Surrogate-model predictions

- m-HfO₂, F–Cr defect pair (F_{O}–Crᵢ): ML-HSE association energy (energy released on pairing) for neutral pair from neutral constituents 1.18 eV